Values estimated by a neural network:

- CuMgZn$_{4}$ (Cmcm, No. 63): ML-r²SCAN bulk modulus 80 GPa
- Gd$_{2}$Mg$_{2}$Ru (P4/mmm, No. 123): ML-r²SCAN bulk modulus 54 GPa